## RbTl3Se2O8 (space group No. 164)
ML-r2SCAN with spin–orbit coupling results
electronic band gap at the r2SCAN+SOC level: 3.61 eV

## Zn3Be4Ba2Si6Sb2N12 (space group No. 2)
ML-DFT-r2SCAN results
reflectivity below the band gap: 0.176

## MgCo4Ni3Pd13Ru3 (space group Pmmm)
ML-DFT-r2SCAN results
magnetic moment per atom: 0.767 μB per atom

## AgVH2As2O8 (space group No. 18)
ML-r2SCAN+U shifted to the HSE06 gap results
direct absorption onset at α = 1 μm⁻¹: 3.25 eV